A machine-learned model estimated all of the following values to approximate the stated functional; they are not calculations or measurements. Some random noise has been added.

For interstitial Al located at the Si(001)/amorphous HfSiO4 boundary (remark: an idealized interface; a learned potential made the glass), we find the estimated r2SCAN best-site segregation energy (interface minus semiconductor interior) to be about -2.0 eV.
Applied to As substituting for Ge at the Ge(111) face beneath a layer of Pt (remark: an idealized interface), estimated r2SCAN gives the interfacial dopant segregation energy as -1.1 eV.
Our estimated r2SCAN+rVV10 estimate of the relaxed film-substrate work of separation for CuAu(101)/tetragonal zirconia-type HfO2(101) with Ti impurities at 1.3e15 cm⁻² between film and substrate (remark: this method failed a lab check: a work of adhesion's change between two substrates) is 3.08 J/m2.
If estimated HSE06 is used for interstitial Ru attached to the dopant-decorated vacancy N3V in silicon, the resulting interstitial trapping energy (energy before capture minus energy after, neutral charge states throughout) is 2.1 eV.
When the Sb_O substitutional defect directly beside the H interstitial in BeO is treated with estimated HSE06, the binding energy (separated minus paired, all defects neutral) is 4.44 eV.
